{"compound": "Sr3Sn2O7", "space_group": "Cmc21", "system": "(100) surface", "method": "ML-r2SCAN", "ionization energy [eV]": 4.5}
{"compound": "CsAuU2V2O12", "space_group": "#7", "method": "ML-r2SCAN", "estimated band-gap energy [eV]": 1.7}
{"compound": "BaZn2Al", "space_group": "#123", "system": "(113) surface", "method": "ML-r2SCAN", "E_vac − EF [eV]": 2.8}
{"compound": "K2La3Y9Ag2Te20", "space_group": "P-1", "system": "(112) surface", "method": "ML-r²SCAN+rVV10", "ionization energy [eV]": 5.1}
{"compound": "Zn(0001) on Mg-ended KMgF3(001) (cubic perovskite structure)", "method": "ML-r²SCAN+rVV10", "remark": "this method failed a lab check", "interfacial cleavage energy [J/m2]": 0.4}
{"compound": "CaZn6Au6", "space_group": "#71", "method": "ML-r2SCAN", "formation energy [eV per atom]": -0.4}
{"compound": "MgAl3Bi4Ir6Pd2", "space_group": "P-43m", "method": "ML-r2SCAN", "K0 [GPa]": 154}
{"compound": "MnSc2O4", "space_group": "#166", "method": "ML-r2SCAN", "formation energy [eV per atom]": -3.2}